Calculated results with some random noise added

{"formula": "zinc-blende GaAs", "sg": "F-43m", "case": "nearest-neighbour configuration of a single In atom replacing Ga and Cu on the Ga sublattice", "xc": "approximate HSE06", "energy released by the reaction Cu_Ga(-1) + In_Ga(0) → Cu_Ga–In_Ga(-1) [eV]": 0.15}
{"formula": "rock-salt MgO", "case": "vacancy of O next to a vacancy of O", "xc": "approximate HSE06", "location of ε(+3/+2) above the valence band edge [eV]": 2.24}
{"formula": "diamond-cubic Ge", "sg": "Fd-3m", "case": "F_i defect in the first coordination shell of a single Si atom replacing Ge", "xc": "approximate HSE06", "+1/-1 thermodynamic level (from VBM) [eV]": 1}
{"formula": "bulk 2H-MoS2", "case": "V_Mo-V_Mo complex", "xc": "approximate HSE06", "remark": "v_Mo–v_Mo(-3) may not be converged; v_Mo–v_Mo can rearrange into a lower defect", "binding energy of the complex formed via v_Mo(-2) + v_Mo(-1) → v_Mo–v_Mo(-3) [eV]": 1.76}
{"formula": "polar orthorhombic HfO2", "case": "Mg at a site normally held by Hf directly beside substitutional C on the O site", "xc": "approximate HSE06", "remark": "the host may rearrange around C_O(+4)", "fixed-charge binding energy for C_O(+4) + Mg_Hf(-2) → C_O–Mg_Hf(+2) [eV]": 2.99}
{"formula": "monoclinic ZrO2", "case": "La_Zr-Nb_Zr complex", "xc": "approximate HSE06", "remark": "the host may rearrange around La_Zr–Nb_Zr(+2); the host may rearrange around La_Zr(+1)", "fixed-charge binding energy (q = +2) [eV]": 0.15}
{"formula": "β-Ga2O3", "case": "C_O-C_O complex", "xc": "approximate HSE06", "remark": "C_O–C_O(+6) may not be converged; the host may rearrange around C_O–C_O(+6); the host may rearrange around C_O(+2)", "energy gain upon C_O(+2) + C_O(+4) → C_O–C_O(+6) [eV]": -1.23}
{"formula": "cubic AlAs", "case": "interstitial hydrogen beside oxygen substituting for arsenic", "xc": "approximate HSE06", "binding energy of the pair in charge state 0 [eV]": 1.82}
{"formula": "4H-SiC", "sg": "P63mc", "case": "complex of a single H interstitial and one N atom in an interstitial position at nearest-neighbour separation", "xc": "approximate HSE06", "remark": "N_i can rearrange into a lower defect", "neutral-state association energy [eV]": 3.94}
{"formula": "Al2O3", "case": "interstitial Ni atom in the 0 charge state, corundum", "xc": "approximate HSE06", "rate-limiting migration barrier (in all three dimensions) [eV]": 1.84}
{"formula": "zinc-blende InP", "case": "first-neighbour pair formed by a vacancy left by a missing In atom and the S-on-P substitution", "xc": "approximate HSE06", "remark": "S_P–v_In can rearrange into a lower defect; v_In can rearrange into a lower defect", "complex binding energy, S_P(+1) + v_In(-2) → S_P–v_In(-1) [eV]": 0.99}
{"formula": "CdTe", "case": "W in interstitial configuration [+1], zinc-blende, unpaired electrons: 3", "xc": "approximate r2SCAN", "remark": "The search reached its limit of time before it had tried every likely hop, so a lower path is likelier than usual; If the spin changes on the way, to 5 unpaired electrons, the barrier in r2SCAN could be as low as 0.75 eV", "migration barrier (in all three dimensions) [eV]": 0.71}